Crystal & Symmetry & Functional & Effective mass of electrons [m_e] \\
\hline
Au$_{2}$Gd$_{4}$O$_{9}$ & Pbcn, no. 60 & ML-r²SCAN & 2.0 \\